{"compound": "non-crystalline silicon-carbon (49 at.% Si and 51 at.% C, 2.481 g/cc)", "method": "ML-r2SCAN", "remark": "a learned potential made the glass", "static relative permittivity": 12.0}
{"compound": "LaZn(111)/Co₂B(110) interface", "method": "ML-r2SCAN+rVV10", "remark": "this method failed a lab check", "work of separation W_sep [J/m2]": 3.88}